Properties predicted by machine learning for known or invented materials

- monoclinic SbS2 [C2/m]: ML-r²SCAN static εr 91
- Ca4Se3S [Pmn21]: ML-r2SCAN and r2SCAN+rVV10 static εr 7.8
- GeBPO5 [C2/c]: ML-r2SCANh static εr 13.2
- Zn8Hg3Te2Se9 [Pccn]: ML-r2SCAN and r2SCAN+rVV10 static εr 12.7
- cubic Na3TaO4 [I-43m]: ML-r2SCAN and PBEsol+U static εr 11.1
- triclinic C18H10Cl2N2O2 [P-1]: ML-r2SCAN+rVV10 and HSE06 static εr 4.31
- monoclinic Mg(HSeO4)2 [P2_1/c]: ML-r²SCAN static εr 5.23
- Ba2TaN3 [I-4m2]: ML-r²SCAN static εr 18.7
- monoclinic PdV3O9 [C2/c]: ML-r2SCANh static εr 10.6
- orthorhombic BaCrO4 [Pnma]: ML-PBE0 static εr 10.5
- trigonal Ni7MnO16 [P-3m1]: ML-r2SCAN+U and HSE06 static εr 11.8
- MgSn(PO4)2 [C2/c]: ML-r²SCAN static εr 7.3
- CsAgMgS2 [Cmme]: ML-r2SCAN and r2SCAN+rVV10 static εr 8.0
- monoclinic Pb2ZnMoO6 [C2/c]: ML-r²SCAN static εr 50.1
- MnTi3O7 [P21/m]: ML-HSE06 static εr 33.4
- RaCo2(PO4)2 [P-3]: ML-r2SCAN+U and HSE06 static εr 7.4
- InGeSiP [Pmm2]: ML-r2SCAN and r2SCAN+rVV10 static εr 13.7
- TlNbO4 [P2/c]: ML-r2SCANh static εr 22.9
- Cs2SiTeSe2 [C2/m]: ML-r²SCAN static εr 7.0
- cubic Na2WO4 [Fd-3m]: ML-r2SCANh static εr 5.90
- tetragonal Se3S2 [I4/m]: ML-r²SCAN static εr 5.87
- monoclinic LiBiSiS4 [P2_1/c]: ML-r2SCAN and r2SCAN+rVV10 static εr 27.6
- triclinic Li2TaNi5O9 [P-1]: ML-r2SCANh static εr 17.8
- tetragonal Mg2MnO4 [I4/mmm]: ML-r2SCAN+U and HSE06 static εr 19.6
- hexagonal LiBrO3 [P6_3mc]: ML-r²SCAN static εr 6.6
- cubic Pt2MnSe4 [Fd-3m]: ML-r2SCAN and HSE06 static εr 13.8
- LiV4O10 [P1]: ML-r2SCAN+U and HSE06 static εr 17.3
- CsNaPdBi2 [Cmcm]: ML-r2SCAN and r2SCAN+rVV10 static εr 16.9
- Tl2Cr2O7 [P-1]: ML-r²SCAN static εr 13.9
- Ag2HgSiTe2Se2 [C2]: ML-r2SCAN and r2SCAN+rVV10 static εr 15.5
- orthorhombic Ba2Gd4LuSc3O14 [Fdd2]: ML-r2SCANh static εr 23.5
- tetragonal ordered Ba0.5Ca1.5SiO4 [I4_1/a]: ML-r²SCAN static εr 14.3